Surrogate-model predictions

surrogate HSE06 gives a defect pair of a Cu-on-Zr substitution and the vanadium interstitial in baddeleyite (ZrO2) a pair binding energy for (Cu_{Zr}–vanadium_{i})[+] from Cu_{Zr}[2-] + vanadium_{i}[3+] (> 0 is attractive) of 2.69 eV.
ML-estimated HSE06 predicts that a defect pair of a P-on-O substitution and the F interstitial in m-HfO2 has a pair binding energy for (P_{O}–F_{i})[2-] from P_{O}[-] + F_{i}[-] (> 0 is attractive) of 0.25 eV.
ML-estimated HSE06 predicts that a defect pair of a B-on-In substitution and a Li-on-Ga substitution in CuAu-I ordered InGaAs2 (P-4m2) (ordered alloy) has a pair binding energy for (B_{In}–Li_{Ga})[0] from B_{In}[0] + Li_{Ga}[0] (> 0 is attractive) of 0.27 eV.
ML-estimated HSE06 gives a defect pair of a Ca-on-In substitution and a F-on-O substitution in cubic In2O3 a pair binding energy for Fermi energy at mid-gap (> 0 is attractive) of 0.73 eV.
ML-HSE06 predicts that Zn on C's site next to Zn on C's site in 4H-SiC (P63mc) has a pair binding energy for (Zn_{C}–Zn_{C})[4-] from Zn_{C}[2-] + Zn_{C}[2-] (> 0 is attractive) of -1.66 eV.
surrogate HSE06 predicts that a defect pair of a N-on-O substitution and a Se-on-O substitution in low quartz (SiO2) has a pair binding energy for (N_{O}–Se_{O})[2+] from N_{O}[+] + Se_{O}[+] (> 0 is attractive) of 1.52 eV.
surrogate HSE06 gives a defect pair of a C-on-O substitution and an O vacancy in rutile (TiO2) a pair binding energy for (C_{O}–V_{O})[2+] from C_{O}[0] + V_{O}[2+] (> 0 is attractive) of 0.58 eV.
estimated HSE06 gives a defect pair of a Be-on-Al substitution and a Ca-on-Al substitution in θ-Al2O3 a pair binding energy for (Be_{Al}–Ca_{Al})[0] from Be_{Al}[0] + Ca_{Al}[0] (> 0 is attractive) of 1 eV.
ML-predicted HSE06 gives a defect pair of a C-on-Se substitution and a Ga-on-Se substitution in ZnSe a pair binding energy for (C_{Se}–Ga_{Se})[-] from C_{Se}[-] + Ga_{Se}[0] (> 0 is attractive) of 1.08 eV.
surrogate HSE06 predicts that a defect pair of a Lu-on-Zr substitution and a Ta-on-Zr substitution in HfZrO4 (Pc) (ordered alloy) has a pair binding energy for Fermi energy at mid-gap (> 0 is attractive) of 0.21 eV.
ML-predicted HSE06 predicts that a defect pair of a Hf-on-Si substitution and a Re-on-Si substitution in β-Si3N4 has a pair binding energy for (Hf_{Si}–Re_{Si})[2-] from Hf_{Si}[-] + Re_{Si}[-] (> 0 is attractive) of 0.68 eV.
ML-predicted HSE06 gives a defect pair of an Ag substitutional and a C substitutional in Ge a pair binding energy for Fermi energy at mid-gap (> 0 is attractive) of 0.66 eV.
surrogate HSE06 predicts that a defect pair of a Ca-on-Ga substitution and a Sc-on-Ga substitution in GaSb has a pair binding energy for (Ca_{Ga}–Sc_{Ga})[-] from Ca_{Ga}[-] + Sc_{Ga}[0] (> 0 is attractive) of -0.03 eV.
ML-predicted HSE06 gives a defect pair of an Al-on-Ga substitution and an As-on-Ga substitution in β-Ga2O3 a pair binding energy for (Al_{Ga}–As_{Ga})[0] from Al_{Ga}[0] + As_{Ga}[0] (> 0 is attractive) of 0 eV.
surrogate HSE06 gives a defect pair of an As-on-La substitution and an O vacancy in rhombohedral LaAlO3 (R-3c) a pair binding energy for (As_{La}–V_{O})[3-] from As_{La}[3-] + V_{O}[0] (> 0 is attractive) of 1.34 eV.
ML-estimated HSE06 predicts that Y on Ga's site next to interstitial Li in zinc-blende GaAs (F-43m) has a pair binding energy for neutral pair from neutral constituents (> 0 is attractive) of 0.1 eV.